ML-r2SCAN meta-GGA predicts that chromium hafnium sulfide (Cr4HfS8) (F-43m, cubic) has a predicted E_gap of 1.07 eV.

ML-r2SCAN meta-GGA gives the (310) facet of Mg7TlCo7Sn2Sb8 (Pm, monoclinic) a WF of 4.12 eV.

ML-r2SCAN+rVV10 with HSE06 band edges gives RuO2(100)/BeSe(110) (remark: this method failed a lab check) an n-type Schottky barrier height of 2.57 eV.

ML-r2SCAN meta-GGA gives rubidium palladium gallium fluoride (RbPdGaF6) (P312, trigonal) an electron effective mass of 48 m0.

an ML model of a learned potential gives amorphous Y44S43Ta13 oxynitride with 25% N a mass density ρ_m of 4.93 g cm⁻³.

ML-r2SCAN+rVV10 gives the Zn(0001)–ML arsenene interface an unrelaxed interfacial cleavage energy of 0.47 J/m^2.

ML-r2SCAN+rVV10 with HSE06 band edges predicts that monolayer WSSe (Se side down) on Ag(100) (remark: this method failed a lab check) has an n-type Schottky barrier height of 0.76 eV.

ML-r2SCAN meta-GGA gives Si(001) covered by PdH, with Er segregated at the interface an interfacial energy σ of -1.11 J/m^2.

ML-r2SCAN+U predicts that strontium magnesium oxide (Sr2MgO4) (P21/c, monoclinic) (remark: without LO-TO splitting) has a highest optical phonon frequency at Γ of 839 1/cm.

ML-r2SCAN+U predicts that CuZnAl4O8 (F-43m) has a ΔE_f of -2.77 eV per atom.

ML-r2SCAN+rVV10 with HSE06 band edges predicts that the Ti2CCl2–ML α-In2Se3 (tetrahedral In down) interface (remark: this method failed a lab check) has an n-type Schottky barrier height of 0.72 eV.

ML-r2SCAN meta-GGA gives actinium lutetium oxide (AcLuO3) (Pnma, orthorhombic) (at a temperature of 300 K) a lattice thermal conductivity without isotope scattering of 2.86 W/(m K).

ML-r2SCAN+U predicts that Mn3TeO8 (Cmc21, orthorhombic) has a m_h of 5.4 m0.

ML-r2SCAN+rVV10 gives PbClF(001)/ilmenite-type CaSnO3(10-14) (remark: this method failed a lab check) a work of interfacial separation of 0.72 J/m^2.

ML-r2SCAN meta-GGA gives CsNa3Zn4In2Te8S (P-4, tetragonal) (temperature: 300) an isotopically pure average lattice thermal conductivity at 300 K (r2SCAN, BTE) of 0.65 W/(m K).

ML-r2SCAN+rVV10 gives SiAlLaOxNy glass (Si:Al:La = 69:18:13, O:N = 47:53) (remark: a learned potential made the glass) an energy of formation from the elements of -2.07 eV per atom.